ML-hybrid DFT (HSE06) gives P₂Th(0 0 1) [No. 14] (from the bulk band edges) an ionization potential of 4.55 eV.

ML-r2SCAN+rVV10 gives Cl₄H₁₀Mn₃O₂S₈Sb₄(0 0 1) [No. 2] (from the bulk band edges) an ionization potential of 5.55 eV.

ML-DFT (r2SCAN) predicts that the (20-1) surface of Na2VO2(PO4) [C2/m] (from the bulk band edges) has an ionization potential of 7.17 eV.

ML-r2SCAN+U predicts that double perovskite barium lutetium tantalate(1 1 0) (from the bulk band edges) has an ionization potential of 6.08 eV.

ML-hybrid DFT (HSE06) gives cesium chloride(1 1 0) [No. 225] (from the bulk band edges) an ionization potential of 6.72 eV.

ML-hybrid DFT (HSE06) predicts that AsBi₃Se₆(0 0 1) [No. 11] (from the bulk band edges) has an ionization potential of 5.53 eV.

ML-hybrid DFT (HSE06) gives the (0001) surface of Mg2TiSnO6 [R-3] (from the bulk band edges) an ionization potential of 6.94 eV.

ML-DFT (r2SCAN) predicts that the (001) surface of Zr2N2Se [Immm] (from the bulk band edges) has an ionization potential of 6.40 eV.

ML-hybrid DFT (HSE06) gives the (001) surface of Ra2GeO4 [Pnma] (from the bulk band edges) an ionization potential of 5.18 eV.

ML-hybrid DFT (HSE06) gives silver aluminum oxide(213̄0) [No. 194] (from the bulk band edges) an ionization potential of 5.94 eV.

ML-hybrid DFT (HSE06) predicts that Ca₄Nb₂O₉(1 0 3̄) [No. 14] (from the bulk band edges) has an ionization potential of 7.25 eV.

ML-DFT (r2SCAN) gives the (-111) surface of Ra3MgZn2C6N8O4 [P-1] (from the bulk band edges) an ionization potential of 6.17 eV.

ML-DFT (r2SCAN) predicts that O₆PbSrWZn(2 1 1) [No. 82] (from the bulk band edges) has an ionization potential of 6.23 eV.

ML-hybrid DFT (HSE06) gives AlKTe₂(1 0 1) [No. 140] (from the bulk band edges) an ionization potential of 5.27 eV.

ML-hybrid DFT (HSE06) predicts that Ba₂Fe₂MgO₆(0001) [No. 166] (from the bulk band edges) has an ionization potential of 4.00 eV.

ML-hybrid DFT (HSE06) gives distrontium silicide(0 0 1) [No. 62] (from the bulk band edges) an ionization potential of 2.52 eV.

ML-DFT (r2SCAN) predicts that AlGe₃N₅(1 2 0) [No. 31] (from the bulk band edges) has an ionization potential of 6.11 eV.

ML-hybrid DFT (HSE06) gives the (102) surface of AgMg2InS4 [I-42m] (from the bulk band edges) an ionization potential of 6.77 eV.

ML-DFT (r2SCAN) predicts that Ba₂MoNiO₆(1 1 1) [No. 225] (from the bulk band edges) has an ionization potential of 4.75 eV.

ML-hybrid DFT (HSE06) gives Ga₄RaS₇(0 1 0) [No. 7] (from the bulk band edges) an ionization potential of 6.67 eV.

ML-hybrid DFT (HSE06) predicts that the (001) surface of LaMoSbO6 [P-1] (from the bulk band edges) has an ionization potential of 7.13 eV.

ML-hybrid DFT (HSE06) gives CaO₆Si₂Zn(1 1 0) [No. 15] (from the bulk band edges) an ionization potential of 8.70 eV.

ML-DFT (r2SCAN) predicts that O₆RaV₂(0 0 1) [No. 62] (from the bulk band edges) has an ionization potential of 6.99 eV.

ML-hybrid DFT (HSE06) predicts that the (001) surface of CaYAgS3 [C2/m] (from the bulk band edges) has an ionization potential of 5.11 eV.

ML-DFT (r2SCAN) gives silicon dioxide(0 3 2̄) [No. 1] (from the bulk band edges) an ionization potential of 9.60 eV.

ML-hybrid DFT (HSE06) predicts that Na₆H₁₂C₁₅N₂O(0 1 0) [No. 2] (from the bulk band edges) has an ionization potential of 4.49 eV.

ML-DFT (r2SCAN) predicts that NiRb₂Se₃(0 1 0) [No. 63] (from the bulk band edges) has an ionization potential of 3.13 eV.

ML-hybrid DFT (HSE06) gives the (10-14) surface of InAl3O6 [R-3] (from the bulk band edges) an ionization potential of 7.77 eV.

ML-DFT (r2SCAN) predicts that BiFePtSbZr₂(1 1 0) [No. 2] (from the bulk band edges) has an ionization potential of 4.15 eV.

ML-DFT (r2SCAN) gives B₅O₁₀YZn(0 1 1) [No. 14] (from the bulk band edges) an ionization potential of 7.49 eV.

ML-hybrid DFT (HSE06) predicts that Ag₂GeS₄Sr(101̄0) [No. 152] (from the bulk band edges) has an ionization potential of 5.57 eV.

ML-DFT (r2SCAN) gives LaO₉Ta₃(0 0 1) [No. 63] (from the bulk band edges) an ionization potential of 5.86 eV.